Within ML-r²SCAN, Nb2Pd2Pt (space group No. 71) is found to have a plasma energy of 5.49 eV.